Estimated by a model fitted to DFT

The Y-P pair (Y_Hf–P_Hf) in monoclinic hafnium(IV) oxide [P2₁/c] was studied in estimated HSE06 (remark: shallow levels aren't counted), where its (+2/+1) thermodynamic transition level above the valence band edge equals 0.23 eV.
The H-Cu pair (Hᵢ–Cu_Mo) in 2H-moly disulfide was studied in ML-predicted HSE06, where its E_b (> 0 is attractive) for neutral pair from neutral constituents equals 1.76 eV.
Within estimated HSE06, the N-Cr pair (Nᵢ–Crᵢ) in wurtzite aluminium nitride (remark: shallow levels aren't counted) is found to have a (+1/0) thermodynamic transition level above the valence band edge of 2.84 eV.
The Sc-Hf pair (Sc_Ga–Hf_Ga) in monoclinic gallium sesquioxide was studied in ML-HSE06, where its E_b (> 0 is attractive) for E_F = E_v + E_g/2 equals 0.09 eV.
Within estimated HSE06, the O-Mn pair (Oᵢ–Mnᵢ) in c-boron nitride is found to have an E_b (> 0 is attractive) for p-type limit, E_F = E_v of 1.02 eV.
Within ML-estimated HSE06, the P-Ga pair (P_Y–Ga_Y) in cubic yttrium sesquioxide [Ia3̄] (remark: shallow levels aren't counted) is found to have a (+2/0) thermodynamic transition level above the valence band edge of 3.75 eV.
Within ML-r²SCAN, Co migration by the interstitial mechanism in SiC [F-43m] (3C, charge 0) is found to have a migration barrier of 1.84 eV.
The vacancy-F pair (V_Ga–F_P) in 3C-gallium monophosphide was studied in ML-HSE06 (remark: shallow levels aren't counted), where its (−1/−2) thermodynamic transition level below the conduction band edge equals 0.33 eV.